Mn4Al3Ge [P4/mmm]; ML-r2SCAN; energy of the lowest non-ferromagnetic order relative to the ferromagnetic state: -42 meV per magnetic atom
KAgCrO4 [P2_1/m, monoclinic]; ML-r2SCAN+U; widest gap in the phonon density of states: 381 cm^-1
MgAl4V11B2O26 [Cc]; ML-r2SCAN+U; vibrational free energy at 298 K: 67 meV/atom
C6H8N2O4 [P2_1/c, monoclinic]; ML-r2SCAN+rVV10 shifted to the HSE06 gap; V-number: 16.9
Li2YScS4 [P-1, triclinic], O on the S site (O_S), in the growth environment that most promotes this defect; ML-r2SCAN+rVV10 with HSE06 band edges (remark: further charges may be stable); defect formation energy at the valence band maximum (q = +1): 1.07 eV
AgAuAl4 [P4/mmm, tetragonal]; ML-r2SCAN; lowest Drude plasma frequency: 6.39 eV
MgMnTeO6 [P312, trigonal]; ML-r2SCAN+U; Young's modulus: 194 GPa
Li10Zn12Tc2Sb6S3O10 [P-1, triclinic]; ML-r2SCAN; r2SCAN gap without SOC: 0.55 eV
ordered In0.25Al1.75O3 [P-1, triclinic]; ML-r2SCAN; widest gap in the phonon density of states: 0 cm^-1
film of monoclinic barium orthotitanate (10-1) on hexagonal zinc oxide (10-10); ML-r2SCAN+rVV10; interface dipole potential: -1.37 eV
YTi6Mn6PdPtRh5 [P-3m1, trigonal]; ML-r2SCAN; R(450 nm): 50.1 %
hexagonal K2MnF6; ML-r2SCAN+U shifted to the HSE06 gap; direct optical absorption onset E_onset at 10 μm⁻¹: 6.49 eV